Estimates for ideal, clean interfaces

the iridium monosilicide (011)/sodium(110) interface was studied in surrogate r2SCAN+rVV10 (remark: this method has passed no lab check, and failed one on pairs that react), where its interfacial work of separation equals 1.64 J m-2.

Within surrogate r2SCAN+rVV10, Fm-3m Co2FeSi(111) on P-3m1 AgScSe2(10-10) (remark: this method failed a lab check: work of separation) is found to have an interfacial work of separation of 2.35 J m-2.

Within surrogate r2SCAN+rVV10, cubic silicon(111) covered by cubic ScPt(110) (remark: this method failed a lab check: work of separation) is found to have an interfacial work of separation of 3.06 J m-2.

tetragonal cobalt distannide (100) covered by tetragonal titanium hydride (101) was studied in surrogate r2SCAN+rVV10, where its interfacial work of separation equals 1.43 J m-2.

pyroxene-type BiGaO3(001) covered by cubic LaPt2(110) was studied in surrogate r2SCAN+rVV10 (remark: this method failed a lab check: work of separation), where its interfacial work of separation equals 1.92 J m-2.

Within surrogate r2SCAN+rVV10, rhombohedral thallium bismuth sulfide (0001) covered by delafossite cuprous chromite (1-102) is found to have an interfacial work of separation of 0.4 J m-2.

hexagonal InGaO3(0001) covered by B2 HoRh(110) was studied in surrogate r2SCAN+rVV10 (remark: this method failed a lab check: work of separation), where its interfacial work of separation equals 3.1 J m-2.

Within surrogate r2SCAN+rVV10, tetragonal diiron boride (001) covered by tetragonal tantalum phosphide (001) is found to have an interfacial work of separation of 5.24 J m-2.

Within surrogate r2SCAN+rVV10, trigonal tantalum hemicarbide (01-11) covered by tetragonal Zr3Te(100) is found to have an interfacial work of separation of 3.09 J m-2.

Within surrogate r2SCAN+rVV10, orthorhombic strontium stannate (001) covered by cubic germanium(110) is found to have an interfacial work of separation of 1.7 J m-2.

Within surrogate r2SCAN+rVV10, CsCl-type NdHg(110) covered by ε-Cu15Si4(110) is found to have an interfacial work of separation of 2.41 J m-2.

cubic calcium(111) covered by hexagonal Nb3S4(10-10) was studied in surrogate r2SCAN+rVV10, where its interfacial work of separation equals 1.9 J m-2.